Estimates, from a fitted model

Columns: ML-estimated static dielectric constant; ML-estimated heat of formation [eV per atom]
C2La2N4S = 13.5 -1.13
Ba3SrMg2Ge4O14 = 9.1 -2.72
Ba2O9Sn2TeZn = 13.7 -2.17
BrHg3O = 19.5 -0.38
Ba3MgO4 [Fm-3m] = 23.2 -2.89
AlBeHS5Si [P21/c] = 7.0 -0.97
HfO5SiZn = 10.6 -3.10
NdTm2GaO6 = 15.3 -3.51
GeO3Zr = 16.9 -2.74
Eu3O26Ta3Te3Ti4 = 49.1 -2.80
HfSe1.8Te0.2 = 33.7 -1.42
BaGe3Te9Zr = 17.7 -0.59
Ba0.36Ca0.64TiO3 = 541 -3.45
LaLi8O12TaZr2 = 20.6 -2.94
Na2Sr0.01Ca0.99S2O8 = 7.5 -2.25
BaCaLa4Mo2O14 = 22.3 -3.18
Rb4Na2Dy2V2O11 = 9.9 -2.68
AgAsC = 8.1 0.67
CsTlO2 = 13.5 -1.13
ErNbO6Ti = 25.5 -3.36
Ti0.49Sn0.51PbO3 [P4mm] = 801 -2.05
RbGaO2 = 8.6 -2.14
F10Li2MnNi2 = 6.1 -2.58
NdO6SnTa = 22.2 -2.98
PbSn0.8Ti0.2O3 = 131 -1.79
Y0.8Al0.2N = 30.3 -1.78
Ca0.57Sr0.43MnO3 = 37.1 -2.56
CoLi5O4 [Pbca] = 9.0 -1.90
europium(III) bromide (EuBr3) = 8.0 -2.03
Ge0.03C0.97 = 6.0 0.07
CaCd3O4 = 15.7 -1.83
BiO3Tm = 33.2 -2.56